{"compound": "amorphous Lu61Zr22Ti17 oxide", "method": "ML-r²SCAN", "remark": "a learned potential made the glass", "dielectric constant κ (static)": 18.8}
{"compound": "hexagonal Ti6O9(BO3)N", "space_group": "P-6, No. 174", "method": "ML-r²SCAN", "remark": "without LO-TO splitting", "highest Γ-point phonon frequency [cm^-1]": 1335}
{"compound": "amorphous Cr69W26La5 oxide", "method": "ML-r2SCAN+rVV10", "remark": "a learned potential made the glass", "formation energy [eV per atom]": -2.22}
{"compound": "cubic Li-Al-Zn compound Li2AlZn", "space_group": "Fm-3m, No. 225", "method": "ML-r²SCAN", "electrical resistivity at 300 K [μΩ cm]": 6.8}
{"compound": "monoclinic Sr5Si2N6", "space_group": "C2/c, No. 15", "method": "ML-r²SCAN", "electron band mass [mₑ]": 0.40}
{"compound": "Al5ZnNi9Pd4Pt6", "space_group": "P4/mmm", "method": "ML-r²SCAN", "formation energy from the elements [eV per atom]": -0.52}
{"compound": "SnO(001)/Cu3VS4(100) heterointerface, coincidence cell 2", "method": "ML-r2SCAN+rVV10 with HSE06 band edges", "valence band offset (SnO relative to Cu3VS4) [eV]": 0.79}
{"compound": "two-layer VOsTe4", "method": "ML-r2SCAN+rVV10", "remark": "this method failed a lab check", "interlayer separation energy [J m⁻²]": 0.373}
{"compound": "CeV4Se8", "space_group": "P63/mmc", "method": "ML-r²SCAN", "bulk modulus [GPa]": 49.5}
{"compound": "orthorhombic strontium holmium platinum oxide (SrHo2PtO5)", "space_group": "Pbcn, No. 60", "system": "(310) surface, from the bulk band edges", "method": "ML-r²SCAN", "remark": "4f levels left out", "ionization potential [eV]": 4.77}
{"compound": "tetragonal scandium manganese platinum carbide (Sc2MnPtC)", "space_group": "P4/mmm, No. 123", "method": "ML-r²SCAN", "bulk modulus [GPa]": 136}
{"compound": "Mo3Co electrode on a-Al2O3", "method": "ML-r²SCAN", "remark": "a learned potential made the glass", "unrelaxed work of separation [J m⁻²]": 2.27}
{"compound": "MgAu(111)/MgAs4(100) interface", "method": "ML-r2SCAN+rVV10", "remark": "this method failed a lab check", "work of interfacial separation [J m⁻²]": 1.12}
{"compound": "junction between Si1−xGex (x = 0.40625) and Si1−xGex (x = 0.21875) on Sn(001)", "method": "ML-HSE06 + spin-orbit coupling", "remark": "this method failed a lab check", "valence band offset (Si0.59375Ge0.40625 relative to Si0.78125Ge0.21875) [eV]": 0.08}
{"compound": "V5Si3/GaN(000-1)", "method": "ML-r²SCAN", "interfacial energy σ [J m⁻²]": 2.19}
{"compound": "La2YB5N8", "space_group": "P-421m", "method": "ML-r²SCAN", "optical dielectric constant": 5.77}
{"compound": "tetragonal Mg2B24C", "space_group": "P-4n2, No. 118", "system": "hydrogen at an interstitial site", "method": "ML-r2SCAN with HSE06 band edges", "remark": "further charges may be stable", "(0/−) defect level above the top of the valence band [eV]": 2.67}
{"compound": "orthorhombic calcium stannate (CaSnO3)", "space_group": "Pnma, No. 62", "system": "hydrogen at an interstitial site, in the growth that favours it most", "method": "ML-r2SCAN with HSE06 band edges", "remark": "further charges may be stable", "ΔH_f (E_F = E_VBM + E_g/2) [eV]": 0.06}
{"compound": "(114)-oriented tetragonal Au-Zn-Al compound Au7ZnAl2 surface", "space_group": "I4/mmm, No. 139", "method": "ML-r²SCAN", "E_vac − E_F [eV]": 4.80}
{"compound": "orthorhombic In3Co9AgGe15Au2", "space_group": "Immm, No. 71", "method": "ML-r2SCAN, quasi-harmonic to first order", "mean linear thermal expansion coefficient at room temperature from r2SCAN [ppm/K]": 13.3}
{"compound": "monoclinic magnesium manganese indium sulfide (Mg2MnIn3S8)", "space_group": "C2/m, No. 12", "system": "(601) surface", "method": "ML-r²SCAN", "r²SCAN ΔE_ads(H) [eV]": -0.64}
{"compound": "triclinic C10H12N2O", "space_group": "P-1, No. 2", "system": "neutral oxygen vacancy, O-rich", "method": "ML-r²SCAN", "formation energy E_f [eV]": 3.00}
{"compound": "orthorhombic copper chromium hafnium oxide (CuCrHfO4)", "space_group": "Imma, No. 74", "system": "(001) surface, from the bulk band edges", "method": "ML-HSE06", "ionization potential [eV]": 5.38}
{"compound": "SrScZrN3", "space_group": "Pmmn", "method": "ML-r²SCAN", "formation energy from the elements [eV per atom]": -1.76}